Crystal & Space group & Case & Theory & Remark & Result \\
\hline
monolayer GaTe on NiSi2(111) & - & - & ML-r²SCAN+rVV10 with HSE06 band edges & this method failed a lab check & Schottky barrier to the conduction band 0.91 eV \\
tetragonal W2YTlO8 & I-4 & - & ML-r²SCAN & - & electronic dielectric constant 4.34 \\
orthorhombic Ir10Ni3CoV2 (1 0 0) surface & Amm2 & - & ML-RPBE & - & energy of nitrogen adsorption with the revised Perdew–Burke–Ernzerhof (RPBE) functional -0.63 eV \\
amorphous Fe88K12 & - & - & ML-r²SCAN & a learned potential made the glass & ΔEf 0.24 eV per atom \\
tetragonal InRhAl2 & P4/mmm & - & ML-r²SCAN & - & rigidity modulus 37.2 GPa \\
trigonal SnBi4Se7 & P-3m1 & - & ML-r²SCAN+rVV10 & without LO-TO splitting & highest-frequency Γ mode without LO–TO splitting 182 cm^-1 \\
tetragonal V3Mg2Pb2AgO12 & I41/acd & - & ML-r²SCAN+U & - & predicted band-gap energy 2.59 eV \\
orthorhombic scandium oxide chloride (ScOCl) & Pmmn & fluorine-on-oxygen substitution, in the growth that favours it most & ML-r²SCAN+rVV10 with HSE06 band edges & further charges may be stable & defect formation energy at mid-gap -1.12 eV \\
triclinic C10H28Cl4Sb4Si & P-1 & - & ML-r²SCAN+rVV10 & - & me* 1.96 m₀ \\
amorphous Al77Sr23 oxide & - & - & ML-r²SCAN+rVV10 & a learned potential made the glass & ΔEf -3.27 eV per atom \\
Tl4Ge2Pb2Br3F9 & Pna21 & - & ML-r²SCAN+rVV10 & - & me* 0.79 m₀ \\
monoclinic La7HBr22 & C2/m & - & ML-HSE06 & - & electronic dielectric constant 3.81 \\
cubic Mn2Sc4N & Fd-3m & neutral manganese-site vacancy, Mn-rich & ML-r²SCAN & - & E_form 1.13 eV \\
P63/mmc InSe(0001) on Pnma Sb2Se3(100) & - & - & ML-r²SCAN+rVV10 with HSE06 band edges & - & valence band lineup (InSe measured from Sb2Se3) -0.23 eV \\
amorphous Zr0.66W0.24Si0.1O2.24 & - & - & ML-r²SCAN+rVV10 & a learned potential made the glass & density 5.43 g/cm^3 \\
orthorhombic V3HfC2 (2 1 1) surface & Imma & - & ML-r²SCAN+rVV10 & - & specific surface energy 3.05 J m⁻² \\
monolayer MoSe2 in contact with Pt (100) & - & - & ML-r²SCAN+rVV10 with HSE06 band edges & this method failed a lab check & Schottky barrier to the conduction band 0.99 eV \\
rhombohedral ZrTmN2 & R-3m & neutral nitrogen-site vacancy, N-rich & ML-r²SCAN & - & E_form 4.39 eV \\
monoclinic Na2Se4O6·2H2O & C2 & - & ML-HSE06 & - & electronic dielectric constant 2.86 \\
monolayer phosphorene in contact with Pt (100) & - & - & ML-r²SCAN+rVV10 with HSE06 band edges & this method failed a lab check & Schottky barrier to the conduction band 0.28 eV \\
monolayer MoSi2N4 on TaC(100) & - & - & ML-r²SCAN+rVV10 with HSE06 band edges & this method failed a lab check & Schottky barrier to the conduction band 0.01 eV \\
triclinic Sr3Cs3SbC3O12 & P1 & - & ML-r²SCAN & - & hole eff. mass 10.8 m₀ \\
orthorhombic ordered Ba0.5Sr0.5Hf0.0625Ti0.9375O3 & Imm2 & - & ML-r²SCAN & - & electronic dielectric constant 5.41 \\
triclinic W2Mo2AlNb2O19 & P-1 & - & ML-r²SCAN+rVV10 & - & bulk elastic modulus 65 GPa \\